Compound	Method	Remark	Work of separation W<sub>sep</sub> [J/m2]
YOF (0001) (R-3m)/LaFeO<sub>3</sub> (100) (Pnma) interface	ML-r²SCAN+rVV10	this method failed a lab check	1.12
W<sub>5</sub>Si<sub>3</sub> (100) (I4/mcm)/CuAl (001) (C2/m) interface	ML-r²SCAN+rVV10	this method failed a lab check	3.16